Task: estimate the ML-HSE06 result for rhombohedral PbSbF7 [R-3m, no. 166].
Answer: electronic polarisability 10 Å³ per formula unit

Q: What does ML-r²SCAN+U give for the (010) surface of TiMn(PO4)2 [P21/m]?
A: The estimated surface electronic gap is 1.8 eV.

Task: estimate the ML-r²SCAN+rVV10 result for monoclinic Sr5Ga2Bi5 [C2/m, no. 12].
Answer: Fermi-surface rms average of v_F 3.9 ×10⁵ m/s

Task: estimate the ML-r2SCAN result for Zn3BaO4 [P-43m].
Answer: highest zone-centre LO frequency 573 cm^-1